## Hg0.25Zn0.4375Mg0.3125S0.0625Se0.5625Te0.375/MgSSe (75% Se) heterostructure (substrate: InP(001))
ML-HSE06+SOC results
remark: this method failed a lab check
valence-band offset (Hg0.25Zn0.4375Mg0.3125S0.0625Se0.5625Te0.375 minus MgS0.25Se0.75): 1.43 eV

## In0.25Ga0.75As0.4375P0.5625/GaAsP (31.25% P) heterostructure (substrate: InP(110))
ML-HSE06+SOC results
remark: this method failed a lab check
valence-band offset (In0.25Ga0.75As0.4375P0.5625 minus GaAs0.6875P0.3125): -0.13 eV